{"formula": "Zr3BiO", "sg": "Cmcm", "xc": "ML-DFT-PBEsol", "bulk resistivity at room temperature [μΩ cm]": 71}
{"formula": "Li4DyPuPt4", "sg": "R-3m", "xc": "ML-DFT (r2SCAN)", "bulk resistivity at room temperature [μΩ cm]": 33.5}
{"formula": "Mn2P", "sg": "Pnma", "xc": "ML-DFT (r2SCAN)", "bulk resistivity at room temperature [μΩ cm]": 83}
{"formula": "Ba6Hf3Pd5Pt10", "sg": "P2", "xc": "ML-PBEsol + spin-orbit coupling", "bulk resistivity at room temperature [μΩ cm]": 35.8}
{"formula": "Hf3Pd4Ge2", "sg": "P-62m", "xc": "ML-DFT (r2SCAN)", "bulk resistivity at room temperature [μΩ cm]": 96}
{"formula": "TiTa2C2", "sg": "R-3m", "xc": "ML-DFT-PBEsol", "bulk resistivity at room temperature [μΩ cm]": 13.7}
{"formula": "Hf6Al2N", "sg": "Fm-3m", "xc": "ML-PBEsol + spin-orbit coupling", "bulk resistivity at room temperature [μΩ cm]": 221}
{"formula": "NiRhS4", "sg": "C2/m", "xc": "ML-DFT-PBEsol", "bulk resistivity at room temperature [μΩ cm]": 43.3}
{"formula": "LiPtSn2", "sg": "Fm-3m", "xc": "ML-DFT (r2SCAN)", "bulk resistivity at room temperature [μΩ cm]": 21.1}
{"formula": "Mg2Zn", "sg": "P-62c", "xc": "ML-DFT-PBEsol", "bulk resistivity at room temperature [μΩ cm]": 13.2}
{"formula": "MgNbPd4", "sg": "C2/m", "xc": "ML-DFT (r2SCAN)", "bulk resistivity at room temperature [μΩ cm]": 15.4}
{"formula": "Y3SbC", "sg": "Pm-3m", "xc": "ML-PBEsol + spin-orbit coupling", "bulk resistivity at room temperature [μΩ cm]": 39.0}
{"formula": "NbVCSe2", "sg": "P3m1", "xc": "ML-DFT-PBEsol", "bulk resistivity at room temperature [μΩ cm]": 54}
{"formula": "SrThNi2Ge2", "sg": "Pmmn", "xc": "ML-DFT (r2SCAN)", "bulk resistivity at room temperature [μΩ cm]": 48}
{"formula": "Ho2BeAl2B7", "sg": "Amm2", "xc": "ML-DFT (r2SCAN)", "bulk resistivity at room temperature [μΩ cm]": 11.6}
{"formula": "Mn3Ga2Y2", "sg": "C2/m", "xc": "ML-DFT-PBEsol", "bulk resistivity at room temperature [μΩ cm]": 159}
{"formula": "W3Cr13", "sg": "Amm2", "xc": "ML-DFT-PBEsol", "bulk resistivity at room temperature [μΩ cm]": 23.0}
{"formula": "NbIrAs2", "sg": "Pnma", "xc": "ML-DFT (r2SCAN)", "bulk resistivity at room temperature [μΩ cm]": 80}
{"formula": "Sr2Sc2Au15", "sg": "R-3m", "xc": "ML-DFT (r2SCAN)", "bulk resistivity at room temperature [μΩ cm]": 33.7}
{"formula": "Sr4Mg4Sn3Ge", "sg": "Amm2", "xc": "ML-DFT (r2SCAN)", "bulk resistivity at room temperature [μΩ cm]": 94}
{"formula": "YCuGa3", "sg": "I4mm", "xc": "ML-DFT (r2SCAN)", "bulk resistivity at room temperature [μΩ cm]": 15.8}
{"formula": "HfCoAl2", "sg": "Cmcm", "xc": "ML-DFT (r2SCAN)", "bulk resistivity at room temperature [μΩ cm]": 25.8}
{"formula": "ThMg4NiAgSn", "sg": "Cmcm", "xc": "ML-DFT-PBEsol", "bulk resistivity at room temperature [μΩ cm]": 37.0}
{"formula": "GeBiTe3", "sg": "R3m", "xc": "ML-PBEsol + spin-orbit coupling", "bulk resistivity at room temperature [μΩ cm]": 57}
{"formula": "Ge2MgZn", "sg": "F-43m", "xc": "ML-DFT (r2SCAN)", "bulk resistivity at room temperature [μΩ cm]": 30.7}
{"formula": "Ir2As", "sg": "Fm-3m", "xc": "ML-DFT (r2SCAN)", "bulk resistivity at room temperature [μΩ cm]": 5.0}
{"formula": "ScInSn", "sg": "Cmcm", "xc": "ML-PBEsol + spin-orbit coupling", "bulk resistivity at room temperature [μΩ cm]": 22.8}
{"formula": "Ru7P3", "sg": "R-3", "xc": "ML-DFT-PBEsol", "bulk resistivity at room temperature [μΩ cm]": 130}
{"formula": "BaCa3Hg2", "sg": "C2/m", "xc": "ML-DFT (r2SCAN)", "bulk resistivity at room temperature [μΩ cm]": 80}
{"formula": "GaPd7", "sg": "I4/mmm", "xc": "ML-DFT-PBEsol", "bulk resistivity at room temperature [μΩ cm]": 16.1}
{"formula": "TmNiGe3", "sg": "Cmmm", "xc": "ML-DFT (r2SCAN)", "bulk resistivity at room temperature [μΩ cm]": 29.0}
{"formula": "TaC", "sg": "Pm-3m", "xc": "ML-PBEsol + spin-orbit coupling", "bulk resistivity at room temperature [μΩ cm]": 19.9}